Values estimated by a neural network for materials that may not exist.

Formula & Symmetry & System & Functional & Remark & Defect formation energy E^f for a mid-gap Fermi level [eV] \\
\hline
CaMnCd3Te4Se & I-42m & Te vacancy, in the growth that favours it most & ML-r²SCAN+rVV10 with HSE06 band edges & further charges may be stable & 2.01 \\